Surrogate-model predictions

Q: What does ML-predicted HSE06 give for substitutional F on the O sublattice next to N on the O site in wurtzite ZnO?
A: The complex binding energy for total charge +1 is 0.09 eV.

Q: What does ML-HSE06 give for Lu substituting for Hf and the Sr-on-Hf substitution side by side in polar orthorhombic HfO2 [Pca21]?
A: The energy gain upon Lu_Hf(0) + Sr_Hf(+1) → Lu_Hf–Sr_Hf(+1) is 0.41 eV.

Q: What does surrogate HSE06 give for the first-neighbour pair formed by substitutional Ba on the Zn site and a single N atom replacing Se in zinc-blende ZnSe?
A: The binding energy with pair and constituents neutral is 0.5 eV.

Q: What does surrogate HSE give for Zn on Si's site next to interstitial vanadium (V, which isn't a vacancy) in diamond cubic Si [Fd-3m]?
A: The E$_{bind}$ for $\mathrm{Zn_{Si}}^{-1}$ + $\mathrm{vanadium_{i}}^{+2}$ ⇌ ($\mathrm{Zn_{Si}}$–$\mathrm{vanadium_{i}}$)$^{+1}$ (isolated defects minus complex) is 1.96 eV.

Task: estimate the estimated HSE06 result for a C atom occupying an Al site paired with Se at a N site in wurtzite AlN.
Answer: binding energy evaluated at the conduction band's bottom 3.72 eV

Q: What does ML-predicted HSE06 give for the S_O-Y_Al complex in α-Al2O3 [R-3c]?
A: The neutral complex dissociation energy is 0.15 eV.

Task: estimate the ML-estimated HSE06 result for Nb in place of one In atom paired with substitutional Zr on the In sublattice in InGaZnO4 [P2/m] (an ordered alloy).
Answer: binding energy (positive if they attract) (Fermi level at the conduction band's bottom) -0.35 eV

Q: What does surrogate HSE give for B on C's site next to interstitial vanadium (V, which isn't a vacancy) in 4H-SiC [P63mc]?
A: The binding energy E$_{b}$ for $\mathrm{B_{C}}$′ + $\mathrm{vanadium_{i}}^{×}$ ⇌ ($\mathrm{B_{C}}$-$\mathrm{vanadium_{i}}$)′ (positive = bound) is 0.38 eV.

Q: What does surrogate HSE06 give for Mo at a Zr site paired with W on the Zr site in monoclinic ZrO2?
A: The binding energy of the complex formed via Mo_Zr(+2) + W_Zr(+2) → Mo_Zr–W_Zr(+4) is -0.44 eV.

Q: What does ML-predicted HSE06 give for Li at a Si site paired with a Cu atom at an interstitial site in α-quartz SiO2?
A: The fixed-charge binding energy for Li_Si(0) + Cu_i(+1) → Li_Si–Cu_i(+1) is 3.36 eV.

Task: estimate the estimated HSE06 result for F at a site normally held by O with Ni substituting for In as its nearest neighbour in bixbyite In2O3.
Answer: neutral binding energy 2.12 eV

Task: estimate the ML-HSE06 result for As substituting for Si and the O-on-N substitution on neighbouring sites in beta-Si3N4 [P63/m].
Answer: binding energy with pair and constituents neutral 3.82 eV

Task: estimate the ML-HSE06 result for a nearest-neighbor pair of an extra, interstitial Ni atom and Al at a Ge site in Ge-I.
Answer: energy gain upon Al_Ge(-1) + Ni_i(0) → Al_Ge–Ni_i(-1) 0.18 eV

Task: estimate the estimated HSE06 result for a complex of Cd substituting for Si and interstitial Mn in sinoite (Si2N2O).
Answer: fixed-charge binding energy (q = -1) 2.34 eV

Q: What does ML-estimated HSE06 give for Sc on Ce's site next to Zr on Ce's site in ceria (CeO2) [Fm-3m]?
A: The binding energy of the complex formed via Sc_Ce(+1) + Zr_Ce(+1) → Sc_Ce–Zr_Ce(+2) is 0.48 eV.

Task: estimate the ML-predicted HSE06 result for the Ti_Ga-C_i complex in beta-Ga2O3 [C2/m].
Answer: binding energy, neutral complex from neutral partners 0.34 eV

Q: What does estimated HSE06 give for Cu at a site normally held by Si in the first coordination shell of one Y atom in place of a host Hf atom in hafnon, HfSiO4?
A: The energy gain upon Cu_Si(0) + Y_Hf(-1) → Cu_Si–Y_Hf(-1) is 0.23 eV.

Task: estimate the ML-predicted HSE06 result for O at an interstitial site immediately neighbouring substitutional I on the O site in HfZrO4 [Pc] (an ordered alloy).
Answer: binding energy of the neutral pair 3.04 eV

Task: estimate the surrogate HSE06 result for a nearest-neighbor pair of potassium in place of one lanthanum atom and hafnium substituting for lanthanum in hexagonal La2O3.
Answer: binding energy for all-neutral constituents 4.25 eV

Q: What does ML-HSE06 give for La on Si's site next to Ti on Zr's site in zircon, ZrSiO4?
A: The E_B (neutral) is 0.82 eV.

Q: What does surrogate HSE06 give for a nearest-neighbor pair of In on the B site and a B_N substitution in bulk hexagonal BN?
A: The binding energy (positive if they attract) (B_N(+1) + In_B(+1) + h⁺ → B_N–In_B(+3)) is 3.56 eV.

Q: What does estimated HSE06 give for a complex of substitutional lutetium on the germanium sublattice and substitutional magnesium on the germanium sublattice in quartz-type GeO2?
A: The pair binding energy at total charge -2 is 0.16 eV.

Q: What does estimated HSE06 give for a nearest-neighbor pair of zinc at a cadmium site and tin substituting for cadmium in zinc-blende CdTe [F-43m]?
A: The energy lowering upon pairing, Sn_Cd(0) + Zn_Cd(0) → Sn_Cd–Zn_Cd(0) is 0.13 eV.